Machine-learning estimates, not calculations

estimated r2SCAN+rVV10 gives FeAl6(100) [Cmcm] with a CoSi(110) [P213] overlayer a work of separation of 2.95 J/m².
estimated r2SCAN+rVV10 predicts that Pnma Cr3C2(001) on Cmcm CaAg(001) has a work of separation of 2.27 J/m².
estimated r2SCAN+rVV10 gives CoGa3(001) [P42/mnm] with an YNi2(111) [Fd-3m] overlayer a work of separation of 3.5 J/m².
estimated r2SCAN+rVV10 gives CaO2H2(0001) [P-3m1] with a LiGa(110) [Fd-3m] overlayer (remark: this method failed a lab check: work of separation) a work of separation of 0.56 J/m².